{"formula": "NdNiTe₂(101) slab", "sg": "P4/nmm", "xc": "an ML model of the study of adsorption in HSE06+D4 (starting from r²SCAN's structures)", "OH adsorption energy (HSE06+D4) [eV]": -0.90}
{"formula": "BaAu₂O₄(112)/CaCN₂(011̄2) heterointerface", "xc": "ML-r²SCAN+rVV10 with HSE06 band edges", "hole barrier from BaAu₂O₄ into CaCN₂ [eV]": -0.47}
{"formula": "layered perovskite K₂MgF₄", "xc": "ML-DFT-r2SCAN", "mh [m₀]": 7.4}
{"formula": "Rb₂VSb₃", "sg": "R3", "xc": "ML-r²SCAN+rVV10", "electron band mass [m₀]": 2.16}
{"formula": "amorphous (SrO)₀.₆₄₂(SiO₂)₀.₃₀₅(Al₂O₃)₀.₀₅₃", "xc": "ML-DFT-HSE06", "remark": "a learned potential made the glass", "estimated electronic band gap taking tail states into account [eV]": 4.87}
{"formula": "La3Ge3C4N6O8", "sg": "P-6m2", "xc": "ML-DFT-r2SCAN", "plasma frequency ωp [eV]": 1.48}
{"formula": "Fe₄AlSi₃(100) slab", "sg": "Im3̄m", "xc": "an ML model of the study of adsorption in HSE06+D4 (starting from r²SCAN's structures)", "energy change on oxygen adsorption using the HSE06 hybrid functional with Grimme's D4 dispersion [eV]": -1.21}
{"formula": "amorphous (Al₂O₃)₀.₄₁₄(SiO₂)₀.₄₉₆(B₂O₃)₀.₀₉", "xc": "ML-r²SCAN+rVV10", "remark": "a learned potential made the glass", "mass per unit volume [g/cm3]": 2.63}
{"formula": "TiNi₃ contact to CdZnTe₂(001)", "xc": "ML-r²SCAN with HSE06 band edges", "remark": "this method failed a lab check", "Schottky barrier Φn [eV]": 0.80}
{"formula": "Y2ZrS5", "sg": "Pnma", "case": "(112) surface", "xc": "ML-DFT-r2SCAN", "surface formation energy [J/m2]": 0.76}
{"formula": "TiO₂(112) (I4₁/amd)/Ba₃Nb₂O₈(0001) heterointerface", "xc": "ML-r²SCAN+rVV10 with HSE06 band edges", "hole barrier from TiO₂ into Ba₃Nb₂O₈ [eV]": -2.51}
{"formula": "ZnGa₂S₄", "sg": "I4̄", "case": "sulfur self-interstitial (Sᵢ)", "xc": "ML-r²SCAN with HSE06 band edges", "remark": "further charges may be stable", "(0/+) charge transition level above the VBM [eV]": 0.89}
{"formula": "LiSrB₂", "sg": "P4/mmm", "xc": "ML-r²SCAN+rVV10", "formation energy from the elements [eV/atom]": -0.06}
{"formula": "LuAl₃C₃", "sg": "R3m", "xc": "ML-DFT-r2SCAN", "formation energy from the elements [eV/atom]": -0.40}
{"formula": "SrZn₇O₈", "sg": "P3m1", "case": "strontium–zinc anti-site defect pair, charge: 0", "xc": "ML-DFT-r2SCAN", "total energy change on exchanging the positions of two nearby atoms [eV]": 0.43}
{"formula": "ordered Sr₀.₅Ca₀.₅Ta₃Bi₃O₁₂", "sg": "P6̄m2", "xc": "ML-DFT-r2SCAN", "shear modulus μ [GPa]": 50}